Estimated by a model fitted to DFT

Task: estimate the ML-hybrid DFT (HSE06) result for the N_i–Be_i pair in hexagonal GaN.
Answer: binding energy of the complex ((Be_i-N_i)^{+2} from Be_i^{+2} + N_i^{0}, energy released on pairing) 1.01 eV

Task: estimate the estimated hybrid DFT (HSE06) result for the N_i–Sn_Ge pair in zincblende SiGe (ordered alloy structure).
Answer: binding energy of the complex ((Sn_Ge-N_i)^{0} from Sn_Ge^{0} + N_i^{0}, energy released on pairing) 0.17 eV

Task: estimate the ML-predicted hybrid DFT (HSE06) result for the Cr_i–As_Hf pair in baddeleyite-type HfO2.
Answer: binding energy of the complex (neutral defects, energy released on pairing) 2.11 eV

Q: What does ML-estimated hybrid DFT (HSE06) give for the Y_La–Ga_O pair in hexagonal La2O3?
A: The binding energy of the complex ((Ga_O-Y_La)^{-1} from Ga_O^{-1} + Y_La^{0}, energy released on pairing) is 0.51 eV.

Task: estimate the surrogate hybrid DFT (HSE06) result for vanadium at an interstitial site paired with N on a lattice site in diamond cubic Si.
Answer: binding energy of the complex (EF = Ev + Eg/2, energy released on pairing) 1.91 eV

Task: estimate the ML-estimated hybrid DFT (HSE06) result for a vanadium-for-Si substitution paired with a Sn-for-Si substitution in 4H-SiC [#186].
Answer: binding energy of the complex ((Sn_Si-vanadium_Si)^{0} from Sn_Si^{0} + vanadium_Si^{0}, energy released on pairing) 0.09 eV

Q: What does estimated hybrid DFT (HSE06) give for the Sb_Si–Ga_Si pair in low quartz (SiO2)?
A: The binding energy of the complex (p-type limit, EF = Ev, energy released on pairing) is 0.21 eV.

Q: What does estimated hybrid DFT (HSE06) give for the Sn_Al–P_N pair in wurtzite AlN [#186]?
A: The binding energy of the complex (n-type limit, EF = Ec, energy released on pairing) is 0.64 eV.

Task: estimate the ML-estimated hybrid DFT (HSE06) result for the Cu_i–Ga_Be pair in bromellite (BeO).
Answer: binding energy of the complex ((Ga_Be-Cu_i)^{-4} from Ga_Be^{-3} + Cu_i^{-1}, energy released on pairing) 0.45 eV

Q: What does ML-hybrid DFT (HSE06) give for the Sr_Ga–Ge_Ga pair in monoclinic InGaZnO4 [#10] (ordered alloy structure)?
A: The binding energy of the complex ((Ge_Ga-Sr_Ga)^{+2} from Ge_Ga^{+1} + Sr_Ga^{+1}, energy released on pairing) is -0.1 eV.

Q: What does ML-estimated hybrid DFT (HSE06) give for the Zn_O–Ti_Zn pair in B4 ZnO?
A: The binding energy of the complex ((Ti_Zn-Zn_O)^{+2} from Ti_Zn^{+2} + Zn_O^{0}, energy released on pairing) is 0.78 eV.

Task: estimate the ML-predicted hybrid DFT (HSE06) result for the Zn_Zr–N_O pair in monoclinic ZrO2.
Answer: binding energy of the complex ((N_O-Zn_Zr)^{+1} from N_O^{+3} + Zn_Zr^{-2}, energy released on pairing) 2.94 eV

Task: estimate the estimated hybrid DFT (HSE06) result for Mn on Al's site next to a vacancy of O in alpha-Al2O3 [R-3c].
Answer: binding energy of the complex (neutral defects, energy released on pairing) 2.15 eV

Q: What does surrogate hybrid DFT (HSE06) give for Ga on Zr's site next to Sb on Hf's site in HfZrO4 [Pc] (an ordered alloy)?
A: The binding energy of the complex ((Ga_Zr-Sb_Hf)^{+2} from Ga_Zr^{+1} + Sb_Hf^{+1}, energy released on pairing) is 0.09 eV.

Task: estimate the estimated hybrid DFT (HSE06) result for the Si_C–N_C pair in cubic C [#227].
Answer: binding energy of the complex (n-type limit, EF = Ec, energy released on pairing) 1.3 eV

Q: What does ML-estimated hybrid DFT (HSE06) give for In on Zn's site next to Mn on Zn's site in ZnTe [F-43m]?
A: The binding energy of the complex (p-type limit, EF = Ev, energy released on pairing) is -0.01 eV.

Q: What does surrogate hybrid DFT (HSE06) give for interstitial Li next to interstitial O in β-Ga2O3 [C2/m]?
A: The binding energy of the complex (neutral defects, energy released on pairing) is 1.56 eV.

Q: What does ML-estimated hybrid DFT (HSE06) give for the La_B–C_N pair in zincblende BN?
A: The binding energy of the complex (neutral defects, energy released on pairing) is 1.03 eV.

Q: What does ML-predicted hybrid DFT (HSE06) give for the V_Zr–Sr_Zr pair in zircon-type ZrSiO4?
A: The binding energy of the complex ((Sr_Zr-V_Zr)^{-4} from Sr_Zr^{-2} + V_Zr^{-2}, energy released on pairing) is -0.25 eV.

Q: What does ML-hybrid DFT (HSE06) give for the In_Ge–Be_Ge pair in diamond-cubic Ge [#227]?
A: The binding energy of the complex ((Be_Ge-In_Ge)^{-1} from Be_Ge^{-2} + In_Ge^{-1} + 2 h⁺, energy released on pairing) is 0.03 eV.

Task: estimate the surrogate hybrid DFT (HSE06) result for the C_i–Lu_Sr pair in antiferrodistortive SrTiO3.
Answer: binding energy of the complex ((Lu_Sr-C_i)^{-1} from Lu_Sr^{+1} + C_i^{-2}, energy released on pairing) 0.42 eV

Task: estimate the ML-hybrid DFT (HSE06) result for F on As's site next to N on As's site in zinc-blende GaAs [F-43m].
Answer: binding energy of the complex ((F_As-N_As)^{+2} from F_As^{+2} + N_As^{0}, energy released on pairing) 0.31 eV